Machine-learning estimates, not calculations

crystal; symmetry; system; theory; result
Si; -; magnesium–fluorine complex (MgSi–FSi); surrogate HSE; E_bind for Fermi level in the middle of the gap (isolated defects minus complex) 3.44 eV
BN; F-43m; Ge on B's site next to Si on B's site; estimated HSE; E_bind for Ge_B[−] + Si_B[−] ⇌ (Ge_B–Si_B)[2−] (isolated defects minus complex) 1.18 eV
alpha-quartz SiO2; P3221; Ca on Si's site next to interstitial N; estimated HSE; E_bind for Ca_Si[−] + Nᵢ[+] ⇌ (Ca_Si–Nᵢ)[0] (isolated defects minus complex) 3.44 eV
GaN; -; potassium–antimony complex (Kᵢ–Sb_Ga); ML-HSE; E_bind for Sb_Ga[2+] + Kᵢ[+] ⇌ (Sb_Ga–Kᵢ)[3+] (isolated defects minus complex) -0.96 eV
InP; -; lithium–potassium complex (Liᵢ–Kᵢ); ML-estimated HSE; E_bind for neutral defects (isolated defects minus complex) -0.25 eV
2H-MoS2; P63/mmc; O on S's site next to Se on S's site; ML-HSE; E_bind for neutral defects (isolated defects minus complex) 0.01 eV
monoclinic HfO₂; -; nickel–vacancy complex (Niᵢ–v_Hf); ML-HSE; E_bind for Fermi level at the conduction band minimum (isolated defects minus complex) 1.53 eV
ZnTe; -; rhenium–chlorine complex (ReZn–ClTe); surrogate HSE; E_bind for Fermi level at the conduction band minimum (isolated defects minus complex) 0.47 eV
alpha-BeO; -; cobalt–zinc complex (Coᵢ–Zn_Be); ML-HSE; E_bind for Zn_Be[0] + Coᵢ[−] ⇌ (Zn_Be–Coᵢ)[−] (isolated defects minus complex) 1.51 eV
β-Si₃N₄; -; vacancy–zinc complex (VN–ZnSi); surrogate HSE; E_bind for Fermi level at the valence band maximum (isolated defects minus complex) 2.46 eV
beta-SiC; -; germanium–boron complex (GeSi–BSi); ML-predicted HSE; E_bind for B_Si[−] + Ge_Si[0] ⇌ (B_Si–Ge_Si)[−] (isolated defects minus complex) 0 eV
bixbyite In2O3; Ia-3; N on O's site next to interstitial Mn; ML-predicted HSE; E_bind for N_O[0] + Mnᵢ[2+] ⇌ (N_O–Mnᵢ)[2+] (isolated defects minus complex) 1.58 eV
ZnO; -; lithium–carbon complex (LiZn–CO); ML-HSE; E_bind for C_O[0] + Li_Zn[−] ⇌ (C_O–Li_Zn)[−] (isolated defects minus complex) -0.15 eV
α-Al2O3; R-3c; Mg on Al's site next to Mg on Al's site; ML-predicted HSE; E_bind for Mg_Al[0] + Mg_Al[+] ⇌ (Mg_Al–Mg_Al)[+] (isolated defects minus complex) 0.51 eV
GaP; -; chromium–chlorine complex (Crᵢ–Clᵢ); ML-predicted HSE; E_bind for Clᵢ[−] + Crᵢ[+] ⇌ (Clᵢ–Crᵢ)[0] (isolated defects minus complex) 0.99 eV
AlN; -; tin–silver complex (SnAl–AgAl); ML-HSE; E_bind for Ag_Al[−] + Sn_Al[+] ⇌ (Ag_Al–Sn_Al)[0] (isolated defects minus complex) 0.63 eV